Machine-learning estimates, not calculations

| compound | theory | remark | work of separation [J/m²] |
|---|---|---|---|
| Im-3m V(110) on Fm-3m Co2MnSi(110) | ML-estimated r²SCAN+rVV10 | - | 5.29 |
| SrS2(100)/AgAlTe2(103) | ML-estimated r²SCAN+rVV10 | - | 0.65 |
| Al(111)/SmRh(100) | ML-estimated r²SCAN+rVV10 | - | 4.07 |
| Ca-ended CaTiO3(010) (orthorhombic perovskite type)/Pt3Sn(111) interface | ML-estimated r²SCAN+rVV10 | this method failed a lab check: a work of adhesion's change between two substrates | 1.05 |
| body-centered cubic W(110)/Pt2Te3(0001) | ML-estimated r²SCAN+rVV10 | - | 1.99 |
| I41/amd WB(112) on F-43m ZrCoBi(100) | ML-estimated r²SCAN+rVV10 | this method failed a lab check: work of separation | 3.43 |
| Pm-3m FeNi3(100) on R-3c IrF3(10-14) | ML-estimated r²SCAN+rVV10 | this method failed a lab check: work of separation | 3.24 |
| V3Ge(110)/CoPt(001) | ML-estimated r²SCAN+rVV10 | - | 5.57 |
| monoclinic MoTe2(001)/Hf2Ge(211) | ML-estimated r²SCAN+rVV10 | - | 1.18 |
| CaGeN2(001)/SiS2(110) | ML-estimated r²SCAN+rVV10 | - | 0.38 |
| P-6m2 WN(10-10) on C2/c Ta2O5(100) | ML-estimated r²SCAN+rVV10 | this method failed a lab check: work of separation | 1.02 |
| TaN-ended Ta2N(−12−11) (ε-Fe2N type)/Ce(001) interface | ML-estimated r²SCAN+rVV10 | this method has passed no lab check, and failed one on pairs that react | 2.85 |
| GeO2(101) (rutile structure)/CoAl(110) interface | ML-estimated r²SCAN+rVV10 | this method failed a lab check: a work of adhesion's change between two substrates | 2.29 |
| V(100)/NbAu2(10-11) | ML-estimated r²SCAN+rVV10 | - | 3.7 |
| tetragonal YSi2(001)/NaHoS2(10-14) | ML-estimated r²SCAN+rVV10 | this method failed a lab check: work of separation | 0.67 |
| trigonal La2O3(0001)/LaOF(101) | ML-estimated r²SCAN+rVV10 | - | 1.78 |